Machine-learning estimates, not calculations

When Be on Si's site next to a vacancy of Si in β-Si3N4 (P63/m) is calculated with ML-predicted HSE06, the binding energy (positive if they attract) (Be_Si(-2) + v_Si(-3) → Be_Si–v_Si(-5)) is -1.94 eV.
We ran estimated HSE06 on a hafnium-for-gallium substitution adjacent to an interstitial potassium atom in β-gallia and found that its binding energy (positive if they attract) (Fermi level at mid-gap) is -0.34 eV.
When a platinum substitutional adjacent to an interstitial nickel atom in diamond cubic elemental silicon (Fd-3m) is calculated with ML-predicted HSE06, the binding energy (positive if they attract) (Pt_Si(+1) + Ni_i(0) → Pt_Si–Ni_i(+1)) is 0.39 eV.
We ran estimated HSE06 on La on Hf's site next to a vacancy of Hf in HfZrO4 (Pc) (an ordered alloy) and found that its binding energy (positive if they attract) (between neutral defects) is 1.22 eV.
We ran surrogate HSE06 on a bromine-for-oxygen substitution adjacent to an iodine-for-oxygen substitution in hexagonal lanthanum(III) oxide and found that its binding energy (positive if they attract) (Br_O(-1) + I_O(-1) → Br_O–I_O(-2)) is 0.52 eV.
When an yttrium-for-gallium substitution adjacent to an interstitial nickel atom in wurtzite gallium mononitride (P63mc) is calculated with ML-HSE06, the binding energy (positive if they attract) (Fermi level at the valence band's top) is 0.21 eV.
When a lithium-for-hafnium substitution adjacent to a strontium-for-hafnium substitution in baddeleyite-type hafnium dioxide is calculated with ML-HSE06, the binding energy (positive if they attract) (Li_Hf(-1) + Sr_Hf(-2) → Li_Hf–Sr_Hf(-3)) is 0.94 eV.
We ran ML-predicted HSE06 on an arsenic-for-oxygen substitution adjacent to a calcium-for-magnesium substitution in rock-salt magnesium monoxide and found that its binding energy (positive if they attract) (As_O(+2) + Ca_Mg(0) → As_O–Ca_Mg(+2)) is 0.32 eV.